Estimates for ideal, clean interfaces

Calculations on tetragonal HfO$_2$ (001) grown on trigonal Ge$_2$Sb$_2$Te$_5$ (0001) with ML-estimated r²SCAN+rVV10 yield a work of separation W$_{sep}$ of 0.36 J m-2.

With ML-estimated r²SCAN+rVV10, we obtain for cubic Ar (111) grown on orthorhombic Bi$_2$O$_2$S (110) a work of separation W$_{sep}$ of 0.16 J m-2.

With ML-estimated r²SCAN+rVV10, we obtain for monoclinic LiTa$_3$O$_8$ (110) grown on rhombohedral RbErS$_2$ (10-14) a work of separation W$_{sep}$ of 0.5 J m-2.

Calculations on cubic YAg (110) grown on cubic VH$_2$ (111) with ML-estimated r²SCAN+rVV10 yield a work of separation W$_{sep}$ of 2.08 J m-2.

With ML-estimated r²SCAN+rVV10, we obtain for cubic SnF$_3$ (110) grown on orthorhombic ZnCl$_2$ (010) a work of separation W$_{sep}$ of 0.33 J m-2.

Calculations on cubic VTc (110) grown on hexagonal MgTe (11-20) with ML-estimated r²SCAN+rVV10 (remark: this method failed a lab check: work of separation) yield a work of separation W$_{sep}$ of 1.54 J m-2.

With ML-estimated r²SCAN+rVV10, we obtain for hexagonal Nd (0001) grown on hexagonal Li$_3$P (10-10) (remark: this method failed a lab check: work of separation) a work of separation W$_{sep}$ of 0.99 J m-2.

With ML-estimated r²SCAN+rVV10, we obtain for cubic LiGa (111) grown on orthorhombic Ni$_2$Si (001) a work of separation W$_{sep}$ of 2.16 J m-2.